Estimates for ideal, clean interfaces

Formula  Theory  Remark  W_sep [J/m^2]
Ta(110) on LiCl(001) (rock salt structure)  estimated r2SCAN+rVV10  this method failed a lab check: a work of adhesion's change between two substrates  0.35
cubic RbH (100)/tetragonal SnO2 (100)  estimated r2SCAN+rVV10  -  0.55
Pnnm CuSe2(010) on Cmc21 Si2N2O(110)  estimated r2SCAN+rVV10  this method failed a lab check: work of separation  0.78
Ca(111) on Zr-ended CaZrO3(010) (orthorhombic perovskite structure)  estimated r2SCAN+rVV10  this method failed a lab check: a work of adhesion's change between two substrates  1.38
orthorhombic CuTe (001)/tetragonal ZnSiAs2 (110)  estimated r2SCAN+rVV10  this method failed a lab check: work of separation  0.24
F-43m CdS(100) on P4/nmm SrHBr(001)  estimated r2SCAN+rVV10  -  0.53
P63/mmc ZrNi3(10-11) on Pm-3m YbHg(100)  estimated r2SCAN+rVV10  -  3.09
trigonal BaZnO2 (10-10)/trigonal MgBe2N2 (10-11)  estimated r2SCAN+rVV10  -  1.21
orthorhombic PdSi (111)/cubic Nb (100)  estimated r2SCAN+rVV10  -  4.5
tetragonal Ta3B2 (111)/orthorhombic TaB (010)  estimated r2SCAN+rVV10  -  5.65
cubic Li (110)/orthorhombic Pb3O4 (100)  estimated r2SCAN+rVV10  this method failed a lab check: work of separation  4.06
cubic Th (100)/trigonal SrMg2N2 (10-11)  estimated r2SCAN+rVV10  this method failed a lab check: work of separation  1.4
orthorhombic LaYO3 (100)/orthorhombic SiSe2 (010)  estimated r2SCAN+rVV10  -  0.37
hexagonal ZrB2 (0001)/cubic Fe (100)  estimated r2SCAN+rVV10  -  5.05
monoclinic ZrSe3 (001)/SiC (110) (F-43m)  estimated r2SCAN+rVV10  -  0.45
tetragonal Bi2O2Te (101)/orthorhombic Cu2CdSiSe4 (010)  estimated r2SCAN+rVV10  -  0.37
hexagonal Ta3AlC2 (0001)/cubic InP (110)  estimated r2SCAN+rVV10  this method failed a lab check: work of separation  2.84
AgMg(110) on Pd2Si(11−21) (Fe2P structure)  estimated r2SCAN+rVV10  this method has passed no lab check, and failed one on pairs that react  2.35
orthorhombic BaCu2S2 (100)/tetragonal AgGaS2 (110)  estimated r2SCAN+rVV10  -  1.09
tetragonal Ti2N (210)/tetragonal Nb3B2 (111)  estimated r2SCAN+rVV10  -  4.64
Pm-3m LuMg(100) on R-3m Y2C(10-14)  estimated r2SCAN+rVV10  -  2.43
orthorhombic ScAlO3 (001)/monoclinic Te2O5 (001)  estimated r2SCAN+rVV10  -  1.33
P-3m1 CaZn2As2(0001) on Fm-3m ZrO2(111)  estimated r2SCAN+rVV10  -  0.59
monoclinic Ni3Sn4 (20-1)/tetragonal AgLaOS (001)  estimated r2SCAN+rVV10  this method failed a lab check: work of separation  1.55
tetragonal Nb3B2 (110)/hexagonal MoSe2 (0001)  estimated r2SCAN+rVV10  this method failed a lab check: work of separation  1.65
tetragonal CuAl2 (110)/rhombohedral CuInO2 (01-12)  estimated r2SCAN+rVV10  this method failed a lab check: work of separation  1.48
hexagonal LiPd (0001)/W (110) (Im-3m)  estimated r2SCAN+rVV10  -  3.99
Au (111)/SrF2 (110) interface  estimated r2SCAN+rVV10  this method failed a lab check: a work of adhesion's change between two substrates  0.43
tetragonal FePt (101)/cubic K2O (110)  estimated r2SCAN+rVV10  this method failed a lab check: work of separation  0.78
cubic Th (111)/tetragonal Cs2HgO2 (110)  estimated r2SCAN+rVV10  this method failed a lab check: work of separation  3
P-3m1 TiTe2(0001) on Pm-3m ScPt(110)  estimated r2SCAN+rVV10  -  1.38
hexagonal Ti3Se4 (11-20)/orthorhombic Ni2Si (101)  estimated r2SCAN+rVV10  -  1.59